Surrogate-model predictions

formula; symmetry; system; functional; remark; result
α-Al2O3; -; Mn substituting for Al in the first coordination shell of Sn occupying one Al site; ML-HSE06; shallow levels aren't counted; position of the -1/-2 level above the VBM 6.27 eV
germanium; -; Cr_i-Li_i complex; surrogate HSE06; shallow levels aren't counted; +2/+1 thermodynamic level below the CBM 0.42 eV
monoclinic HfO2; -; Si atom occupying a Hf site beside Fe in place of one Hf atom; surrogate HSE06; -; stabilization energy of the pair in Fe_Hf(-1) + Si_Hf(0) → Fe_Hf–Si_Hf(-1) 0.31 eV
hexagonal La2O3; P-3m1; one Zn atom in place of a host La atom and Nb substituting for La on neighbouring sites; estimated HSE06; -; neutral-state association energy 3.46 eV
rutile SnO2; -; one Li atom in place of a host Sn atom immediately neighbouring the P-on-O substitution; ML-predicted HSE06; -; binding energy (positive if they attract) (Li_Sn(0) + P_O(+5) → Li_Sn–P_O(+5)) 6.44 eV
zinc-blende InP; -; S atom occupying a P site next to a N interstitial; surrogate HSE06; -; binding energy of the complex formed via S_P(+1) + N_i(0) → S_P–N_i(+1) 0.03 eV
α-quartz SiO2; P3221; Sn in place of one Si atom next to Sn replacing a Si atom; ML-predicted HSE06; -; binding energy (positive if they attract) (Sn_Si(0) + Sn_Si(0) + h⁺ → Sn_Si–Sn_Si(+1)) -0.09 eV
ZrO2; -; Pt interstitial, q = +2, tetragonal; ML-estimated r2SCAN; -; kinetic barrier to long-range diffusion 2.32 eV